Calculated results with some random noise added

Q: What does approximate HSE06 hybrid DFT give for Pd migration by the interstitial mechanism in BN (F-43m) (zinc-blende, charge 0)?
A: The migration barrier for 3D percolation is 2.16 eV.

Task: estimate the approximate r2SCAN meta-GGA result for migration of the Ge_B–V_B pair in zinc-blende BAs (charge state -2).
Answer: migration barrier for 3D percolation 3.77 eV

Q: What does approximate r2SCAN meta-GGA give for migration of the Ga_In–V_In pair in zinc-blende InP (charge state -3)?
A: The migration barrier for 3D percolation is 2.52 eV.

Task: estimate the approximate r2SCAN meta-GGA result for migration of the Li_Zn–V_Zn pair in zinc-blende ZnS (charge state -3) (remark: The guest and the vacancy have formal charges of one sign, so they may repel, and be kept together only by the definition).
Answer: migration barrier for 3D percolation 0.96 eV

Task: estimate the approximate r2SCAN meta-GGA result for Ga migration by the interstitial mechanism in HfZrO4 (Pc) (ordered ferroelectric, charge +1).
Answer: energy barrier for migration along [1 0 0] 1.21 eV

Q: What does approximate r2SCAN meta-GGA give for interstitial hafnium diffusion in diamond-cubic C (charge state 0)?
A: The migration barrier for 3D percolation is 3.14 eV.

Q: What does approximate r2SCAN meta-GGA give for interstitial sulfur diffusion in wurtzite BeO (charge state +2)?
A: The energy barrier for migration along [1 1 0] is 1.03 eV.

Task: estimate the approximate r2SCAN meta-GGA result for interstitial manganese diffusion in tetragonal SnO (charge state +2, unpaired electrons: 5).
Answer: 2D migration barrier in the (0 0 1) plane 0.32 eV

Task: estimate the approximate HSE06 hybrid DFT result for Zr migration by the interstitial mechanism in GaAs (F-43m) (zinc-blende, charge +2, unpaired electrons: 2) (remark: The search reached its limit of time before it had tried every likely hop, so a lower path is likelier than usual; If the spin changes on the way, to 0 unpaired electrons, the barrier in r2SCAN could be as low as 1.20 eV; If the spin changes on the way, to 0 unpaired electrons, the barrier in HSE06 could be as low as 1.32 eV).
Answer: migration barrier for 3D percolation 1.61 eV

Task: estimate the approximate HSE06 hybrid DFT result for migration of the Sn_Al–V_Al pair in wurtzite AlN (charge state -2).
Answer: 2D migration barrier in the (0 0 1) plane 2.68 eV

Task: estimate the approximate HSE06 hybrid DFT result for Ga migration by the interstitial mechanism in LiTaO3 (R3c) (rhombohedral, charge +3).
Answer: 2D migration barrier in the (0 0 1) plane 1.86 eV

Task: estimate the approximate r2SCAN meta-GGA result for Zr migration by the interstitial mechanism in Y2O3 (Ia-3) (bixbyite, charge +2) (remark: If the spin changes on the way, to 2 unpaired electrons, the barrier in r2SCAN could be as low as 2.01 eV; If the spin changes on the way, to 2 unpaired electrons, the barrier in HSE06 could be as low as 1.94 eV).
Answer: migration barrier for 3D percolation 2.28 eV

Q: What does approximate r2SCAN meta-GGA give for interstitial lithium diffusion in ordered zinc-blende In0.5Ga0.5As (charge state +1)?
A: The 2D migration barrier in the (0 0 1) plane is 1.09 eV.

Q: What does approximate HSE06 hybrid DFT give for migration of the Cl_Te–V_Te pair in zinc-blende ZnTe (charge state +3) (remark: The guest and the vacancy have formal charges of one sign, so they may repel, and be kept together only by the definition; The lowest form's or the saddle's largest moves, in the smaller cell and then in HSE06, add up to over 0.8 Å, so HSE06's value is less sure)?
A: The migration barrier for 3D percolation is 1.32 eV.

Q: What does approximate r2SCAN meta-GGA give for interstitial tin diffusion in rock-salt MgO (charge state +2)?
A: The migration barrier for 3D percolation is 1.74 eV.

Task: estimate the approximate HSE06 hybrid DFT result for interstitial palladium diffusion in monoclinic ZrO2 (charge state 0).
Answer: 2D migration barrier in the (1 0 0) plane 2.46 eV

Q: What does approximate r2SCAN meta-GGA give for interstitial hydrogen diffusion in bixbyite Sc2O3 (charge state +1)?
A: The migration barrier for 3D percolation is 0.55 eV.

Task: estimate the approximate r2SCAN meta-GGA result for migration of the Mo_Nb–V_Nb pair in bcc Nb.
Answer: migration barrier for 3D percolation 0.62 eV

Q: What does approximate HSE06 hybrid DFT give for interstitial hydrogen diffusion in fluorite-type CaF2 (charge state -1)?
A: The migration barrier for 3D percolation is 0.19 eV.

Q: What does approximate r2SCAN meta-GGA give for C migration by the vacancy mechanism in SrTiO3 (I4/mcm) (tetragonal, on O's site, paired with a vacancy of O, charge 0)?
A: The migration barrier for 3D percolation is 1.84 eV.

Q: What does approximate r2SCAN meta-GGA give for interstitial arsenic diffusion in rhombohedral LaAlO3 (charge state +3) (remark: At the highest saddle the closed shell isn't the lowest electronic state)?
A: The migration barrier for 3D percolation is 1.58 eV.

Q: What does approximate r2SCAN meta-GGA give for migration of the As_Si–V_Si pair in diamond-cubic Si (charge state 0, unpaired electrons: 1)?
A: The migration barrier for 3D percolation is 1.46 eV.

Q: What does approximate r2SCAN meta-GGA give for interstitial nitrogen diffusion in cuprite Cu2O (charge state -1) (remark: At the lowest form the closed shell isn't the lowest electronic state; In HSE06 the form with 2 unpaired electrons is 0.26 eV lower, and its own barrier is 1.32 eV)?
A: The migration barrier for 3D percolation is 1.73 eV.

Q: What does approximate HSE06 hybrid DFT give for Be migration by the interstitial mechanism in YOF (R-3m) (rhombohedral, charge +2)?
A: The 2D migration barrier in the (0 0 1) plane is 0.74 eV.

Task: estimate the approximate r2SCAN meta-GGA result for migration of the Cl_O–V_O pair in rutile TiO2 (charge state +3).
Answer: migration barrier for 3D percolation 1.45 eV

Q: What does approximate HSE06 hybrid DFT give for He migration by the interstitial mechanism in Al2O3 (R-3c) (corundum, charge 0)?
A: The migration barrier for 3D percolation is 2.22 eV.

Q: What does approximate HSE06 hybrid DFT give for migration of the O_Ge–V_Ge pair in diamond-cubic Ge (charge state 0) (remark: At the lowest form or the saddle a carrier is only weakly bound, and spreads over much of the supercell)?
A: The migration barrier for 3D percolation is 1.3 eV.

Q: What does approximate r2SCAN meta-GGA give for C migration by the interstitial mechanism in Si3N4 (P63/m) (β-phase, charge -2)?
A: The energy barrier for migration along [0 0 1] is 1.68 eV.

Task: estimate the approximate r2SCAN meta-GGA result for interstitial copper diffusion in orthorhombic Si2N2O (charge state 0, unpaired electrons: 1).
Answer: energy barrier for migration along [0 0 1] 0.05 eV

Q: What does approximate r2SCAN meta-GGA give for interstitial antimony diffusion in garnet Y3Al5O12 (charge state +5) (remark: In r2SCAN a form with the displaced host atom further from the guest, or the host further rearranged, lies up to 0.6 eV below the lowest compact form)?
A: The migration barrier for 3D percolation is 2.74 eV.

Q: What does approximate r2SCAN meta-GGA give for H migration by the interstitial mechanism in GeO2 (P42/mnm) (rutile, charge +1)?
A: The energy barrier for migration along [0 0 1] is 0.82 eV.

Q: What does approximate r2SCAN meta-GGA give for migration of the F_N–V_N pair in rock-salt ZrN?
A: The migration barrier for 3D percolation is 2.69 eV.